Surrogate-model predictions

When a Se_O substitution paired with a nickel interstitial in corundum (Al2O3) is calculated with ML-HSE06, the energy released by the reaction Se_O(+1) + Ni_i(+2) → Se_O–Ni_i(+3) is -0.08 eV.